{"formula": "Sc2ZnSe", "sg": "Amm2", "xc": "ML-DFT (r2SCAN)", "bulk modulus [GPa]": 84}
{"formula": "melt-quenched amorphous arsenic-tellurium-sulfur (20 at.% As, 26 at.% Te and 54 at.% S)", "xc": "ML-DFT (r2SCAN)", "remark": "a learned potential made the glass", "static dielectric constant": 14.1}